Estimates from a network trained on simulations for real and hypothetical materials

Within ML-r²SCAN, a neutral sulfur vacancy in BeSiSe3S2 (space group I-42d) (S-rich) is found to have a formation energy of 2.08 eV.
Within ML-HSE, vanadium replacing cobalt in Co4SnSe8 (space group F-43m) (remark: further charges may be stable) is found to have a transition level above valence band (0/-1) of 0.74 eV.
Hf7Tc3B8O32 (space group Fm-3m) was studied in ML-HSE, where its electronic permittivity equals 4.29.
Lithium replacing zinc in kesterite AgCuZnSnSe4 (growth conditions giving the lowest defect formation energy) was studied in ML-r2SCAN+rVV10 with HSE06 band edges (remark: further charges may be stable), where its formation energy with Fermi level in mid gap equals 0.28 eV.